Read every value below as a machine-learned estimate of what the stated method would give, not as a calculation or measurement. Some random noise has been added.

At the surrogate HSE06 level, the association energy (energy released on pairing, with all species neutral) for the Nb_i defect next to one H atom in place of a host N atom in β-Si3N4 is 3.03 eV.
For Bi occupying one As site directly beside O at a site normally held by As in zinc-blende BAs, the neutral complex binding energy expected from surrogate HSE06 is 0.8 eV.
The surrogate HSE06 number for the pairwise binding energy of a complex of a single Y atom replacing Si and Cu substituting for Si at nearest-neighbour separation in 4H-SiC (remark: all defects neutral) is 0.2 eV.
For Ni occupying one Ga site and the Sb-on-Ga substitution in adjacent positions in the zinc-blende GaP lattice, the binding energy (cost of moving the two defects far apart, all species neutral) at the surrogate HSE06 level of theory is about 1.2 eV.
Based on surrogate HSE06, the pairing energy (isolated neutral defects minus neutral pair, positive if bound) for one Fe atom in place of a host Ga atom with the Fe interstitial as its nearest neighbour in β-Ga2O3 is estimated at about 0.7 eV.
The surrogate HSE06 number for the pairwise binding energy of the Cu-on-W substitution and a single Sb atom replacing W side by side in monolayer WS2 (remark: all defects neutral) is 1.1 eV.
For the pairing energy (isolated neutral defects minus neutral pair, positive if bound) of a single N vacancy and substitutional Pd on the Si site in adjacent positions in the Si3N4 lattice, surrogate HSE06 yields about 6.3 eV.
For the neutral-pair binding energy (positive when the pair is more stable than its separate neutral parts) of one As atom in place of a host O atom with substitutional Hf on the Ti site as its nearest neighbour in TiO2 (I41/amd), surrogate HSE06 yields -0.9 eV.
In this work, the neutral-pair binding energy for a complex of the Ti interstitial and F occupying one P site at nearest-neighbour separation in InP at the surrogate HSE06 level is 2.1 eV.
For reference, the surrogate HSE06 association energy (energy released on pairing, with all species neutral) for interstitial Nb in the first coordination shell of interstitial Mo in zinc-blende ZnTe is about 2.2 eV.
With the surrogate HSE06 functional, the defect-defect binding energy for the 1NN complex of one Nb atom in an interstitial position with substitutional Sb on the As site in InGaAs2 (P-4m2) (remark: all defects neutral) works out to 0.5 eV.
Surrogate HSE06 neutral complex binding energy for a complex of O substituting for N and the H_N substitutional defect at nearest-neighbour separation in wurtzite AlN: 2.5 eV.
The surrogate HSE06 value of the binding energy (drop in energy from two distant neutral defects to one neutral pair) for Cd occupying one Ca site next to the Cu_i defect in CaF2 (Fm-3m) is 1.1 eV.
For the first-neighbour pair formed by one Ge atom in place of a host Ga atom and Mo at an interstitial site in InGaAs2 (remark: all defects neutral), surrogate HSE06 gives the defect-defect binding energy as 0.06 eV.
Going by surrogate HSE06, the binding energy (energy released when two neutral defects form a neutral pair) for the Pt interstitial with Te occupying one S site as its nearest neighbour in ZnS should be 0.44 eV.
If you need the defect-pair binding energy for an extra B atom between lattice sites and Cu on the Ca sublattice side by side in CaF2 (remark: all defects neutral), surrogate HSE06 gives about 8.3 eV.
Checked the surrogate HSE06 defect-pair binding energy (all species neutral, positive for attraction) for substitutional Ca on the Sc site adjacent to Au substituting for Sc in bixbyite Sc2O3 and got about 0.40 eV.
